compound & method & φ$_{Bn}$ [eV] \\
\hline
TiN(001) deposited on CaCO$_3$(10$\bar{1}$4) & ML-r2SCAN+rVV10 with HSE06 band edges & 2.2 \\
Hf(0001) deposited on brookite-type TiO$_2$(110) & ML-r2SCAN+rVV10 with HSE06 band edges & 0.2 \\
CuAu(101) deposited on Sr$_2$TiO$_4$(001) & ML-r2SCAN+rVV10 with HSE06 band edges & 1.2 \\
Ta(110) deposited on LaAlO$_3$(10$\bar{1}$4) & ML-r2SCAN+rVV10 with HSE06 band edges & 1.1 \\
Ag(001) deposited on PbWO$_4$(001) & ML-r2SCAN+rVV10 with HSE06 band edges & 1.1 \\
CuPd(110) deposited on diamond-type C(111) & ML-r2SCAN+rVV10 with HSE06 band edges & 3.9 \\
Zn(0001) deposited on Zr-terminated CaZrO$_3$(010) & ML-r2SCAN+rVV10 with HSE06 band edges & 2.1 \\
W(110) deposited on Li$_2$O(110) & ML-r2SCAN+rVV10 with HSE06 band edges & 2.9 \\
Cd(0001) on Si3N4(0001) (α-silicon nitride structure) & ML-r2SCAN+rVV10 with HSE06 band edges & 3.9 \\
Nb(110) on Li3PO4(110) (lithiophosphate structure) & ML-r2SCAN+rVV10 with HSE06 band edges & 3.6 \\
Ir(001) deposited on KCl(001) & ML-r2SCAN+rVV10 with HSE06 band edges & 3.2 \\
RuAl(110) deposited on Mg$_2$SiO$_4$(100) & ML-r2SCAN+rVV10 with HSE06 band edges & 3.3 \\
Na(110) deposited on ZnAl$_2$O$_4$(001) & ML-r2SCAN+rVV10 with HSE06 band edges & 1.2 \\
Pd(111) on MgO(001) (rock salt structure) & ML-r2SCAN+rVV10 with HSE06 band edges & 4.1 \\
Pd(001) deposited on KCl(110) & ML-r2SCAN+rVV10 with HSE06 band edges & 2.8 \\
In(101) deposited on LiCl(110) & ML-r2SCAN+rVV10 with HSE06 band edges & 3.7 \\
Ta(110) deposited on PbF$_2$(111) & ML-r2SCAN+rVV10 with HSE06 band edges & 2.3 \\
Os(0001) deposited on SnO(001) & ML-r2SCAN+rVV10 with HSE06 band edges & -0.1 \\
CuZn(110) deposited on PbF$_2$(110) & ML-r2SCAN+rVV10 with HSE06 band edges & 2.3 \\
Ag(001) deposited on AlN(10$\bar{1}$0) & ML-r2SCAN+rVV10 with HSE06 band edges & 3.1 \\
Bi(0001) deposited on Na$_2$O(110) & ML-r2SCAN+rVV10 with HSE06 band edges & 1.2 \\
Re(0001) on KCl(001) (rock salt structure) & ML-r2SCAN+rVV10 with HSE06 band edges & 2.8 \\
Tl(0001) deposited on ThO$_2$(110) & ML-r2SCAN+rVV10 with HSE06 band edges & 3.0 \\
Cu(001) on BiOCl(001) (matlockite structure) & ML-r2SCAN+rVV10 with HSE06 band edges & -0.2 \\
Cu(111) deposited on SnO$_2$(100) & ML-r2SCAN+rVV10 with HSE06 band edges & -0.3 \\
Be(0001) on SiO2(101) (α-cristobalite structure) & ML-r2SCAN+rVV10 with HSE06 band edges & 4.5 \\
TiN(001) deposited on ZnTiO$_3$(0001) & ML-r2SCAN+rVV10 with HSE06 band edges & 0.8 \\
Bi(0001) on Hf-ended SrHfO3(010) (orthorhombic perovskite structure) & ML-r2SCAN+rVV10 with HSE06 band edges & 3.1 \\
Sb(0001) deposited on SrF$_2$(111) & ML-r2SCAN+rVV10 with HSE06 band edges & 4.1 \\
Cd(0001) deposited on LiTaO$_3$(11$\bar{2}$0) & ML-r2SCAN+rVV10 with HSE06 band edges & 0.8 \\
Al3Sc(111) on LaScO3(001) (orthorhombic perovskite structure) & ML-r2SCAN+rVV10 with HSE06 band edges & 1.8 \\
Mo(110) on Bi2O3(−101) (bismite structure) & ML-r2SCAN+rVV10 with HSE06 band edges & 1.2 \\